| crystal | symmetry | system | method | result |
|---|---|---|---|---|
| Ra₂Mg₂P₃ | C2/m, no. 12 | temperature: 300 K | ML-r2SCAN+rVV10 | isotopically pure lattice thermal conductivity 2.52 W/(m K) |
| TlFeSe₂ | I4̄2d, no. 122 | temperature: 300 | ML-r2SCAN+rVV10 | mean lattice thermal conductivity with one isotope of each element at 300 K by the Boltzmann equation in r2SCAN 0.52 W/(m K) |